Properties predicted by machine learning for materials that may not exist

We ran ML-r²SCAN on Ca3UO6 (R-3, No. 148) and found that its highest LO frequency of the IR-active modes is 700 1/cm.
We ran ML-r2SCAN+rVV10 and r2SCAN on RbDyS2 (R-3m, No. 166) and found that its highest LO frequency of the IR-active modes is 296 1/cm.
We ran ML-r2SCAN and r2SCAN+rVV10 on PbGeSe2 (P-1, No. 2) and found that its highest LO frequency of the IR-active modes is 223 1/cm.
We ran ML-r2SCAN+rVV10 and r2SCAN on LiS2 (C2/m) and found that its highest LO frequency of the IR-active modes is 495 1/cm.
We ran ML-r2SCAN+U and HSE06 on CaFe2F6 (P42/mnm) and found that its highest LO frequency of the IR-active modes is 531 1/cm.
We ran ML-r²SCAN on AgCu2TaS4 (P-42m, No. 111) and found that its highest LO frequency of the IR-active modes is 412 1/cm.
When Cd3In2P4 (C2/c) is calculated with ML-r²SCAN, the highest LO frequency of the IR-active modes is 340 1/cm.
When Tb2Ni(SO4)2(TeO3)2 (P-1, No. 2) is calculated with ML-r2SCAN+U and HSE06, the highest LO frequency of the IR-active modes is 1244 1/cm.
When CsRbSnCl6 (Pnna, No. 52) is calculated with ML-r2SCAN+rVV10 and r2SCAN, the highest LO frequency of the IR-active modes is 332 1/cm.
We ran ML-r²SCAN on Tb6Y2As3PBr9Cl3 (Cm) and found that its highest LO frequency of the IR-active modes is 340 1/cm.
We ran ML-r²SCAN on Ca2LaAsO6 (C2/m, No. 12) and found that its highest LO frequency of the IR-active modes is 729 1/cm.
When InCl3 (R-3c, No. 167) is calculated with ML-r²SCAN, the highest LO frequency of the IR-active modes is 313 1/cm.
We ran ML-r²SCAN on Si4ON4H2 (Cmc21, No. 36) and found that its highest LO frequency of the IR-active modes is 2643 1/cm.
We ran ML-r2SCAN+rVV10 and r2SCAN on GaSbS3 (P21/m, No. 11) and found that its highest LO frequency of the IR-active modes is 388 1/cm.
We ran ML-r²SCAN on Na2CeNdMo4O16 (I-4, No. 82) and found that its highest LO frequency of the IR-active modes is 927 1/cm.
When K6MnSe4 (P63mc, No. 186) is calculated with ML-r2SCAN+rVV10 and HSE06, the highest LO frequency of the IR-active modes is 212 1/cm.
We ran ML-r2SCAN and r2SCAN+rVV10 on Tl4Te3 (P21/m) and found that its highest LO frequency of the IR-active modes is 134 1/cm.
We ran ML-r2SCAN and r2SCAN+rVV10 on Bi2MoF12 (P-1) and found that its highest LO frequency of the IR-active modes is 711 1/cm.
We ran ML-r²SCAN on ordered Cd0.5Hg0.5S (Pmc21, No. 26) and found that its highest LO frequency of the IR-active modes is 301 1/cm.
We ran ML-r²SCAN on Zr2ON2 (I4/mmm) and found that its highest LO frequency of the IR-active modes is 911 1/cm.
We ran ML-r²SCAN on Ba3Ga4O9 (R32, No. 155) and found that its highest LO frequency of the IR-active modes is 767 1/cm.
When Pd3As2S8 (P-3m1) is calculated with ML-r2SCAN and r2SCAN+rVV10, the highest LO frequency of the IR-active modes is 504 1/cm.
We ran ML-PBEsol+U on Mn3Cd2Co4N4O8 (Cm) and found that its highest LO frequency of the IR-active modes is 794 1/cm.
When Rb2CdV2O6Cl2 (Cm, No. 8) is calculated with ML-r²SCAN, the highest LO frequency of the IR-active modes is 1033 1/cm.
When LaGaTe3 (R-3m, No. 166) is calculated with ML-r2SCAN and r2SCAN+rVV10, the highest LO frequency of the IR-active modes is 222 1/cm.
We ran ML-r2SCAN+U and HSE06 on MnScO3 (P63cm) and found that its highest LO frequency of the IR-active modes is 767 1/cm.
We ran ML-r2SCAN and r2SCAN+rVV10 on RbYZnTe3 (Aem2, No. 39) and found that its highest LO frequency of the IR-active modes is 209 1/cm.
We ran ML-r²SCAN on RbNiIO6 (P312) and found that its highest LO frequency of the IR-active modes is 717 1/cm.
We ran ML-r²SCAN on Na12Al3GaN8 (Ia-3) and found that its highest LO frequency of the IR-active modes is 706 1/cm.
We ran ML-r²SCAN on Hg8P2Se7 (P2221) and found that its highest LO frequency of the IR-active modes is 412 1/cm.
We ran ML-r2SCAN+rVV10 and r2SCAN on KSbO3 (P-31c, No. 163) and found that its highest LO frequency of the IR-active modes is 695 1/cm.
When C32H34N4O6 (P-1, No. 2) is calculated with ML-r2SCAN and r2SCAN+rVV10, the highest LO frequency of the IR-active modes is 3353 1/cm.